# Learned estimates of DFT results for known or invented materials (not calculations)

ML-r2SCAN+U run on MnH10C8O12 [P-1, #2] finished: E_form = -0.98 eV atom⁻¹
ML-r2SCAN+rVV10 with HSE06 band edges run on CuI(110) [F-43m] on a KPrO2(0001) [R-3m] substrate (remark: 4f levels left out) finished: VBO (CuI − KPrO2) = -1.45 eV
an ML model of a learned potential run on amorphous GaSiTe (atomic ratio Ga:Si:Te = 11:6:83) finished: density = 5.36 g/cm3
ML-DFT (r2SCAN) run on ZnAl23 [Pm-3n, #223] (remark: without LO-TO splitting) finished: highest-frequency Γ mode without LO–TO splitting = 358 1/cm
ML-hybrid DFT (HSE06) run on Cu2CoSiS4 [Pmn21, #31], hydrogen at an interstitial site (H_i) (remark: further charges may be stable) finished: ε(+1/0) − Ev = 0.88 eV
ML-r2SCAN+rVV10 with HSE06 band edges run on ML Bi2Se3 contacted by Pb(110) (remark: this method failed a lab check) finished: φBn = -0.84 eV
ML-DFT (r2SCAN) run on (NO)(SbF6) [P1, #1] finished: r2SCAN electronic dielectric constant = 2.21
ML-DFT (r2SCAN) run on Sc3TiZn4 [P4/mmm, #123], neutral titanium monovacancy (VTi), in the titanium-rich limit finished: E_f = 1.78 eV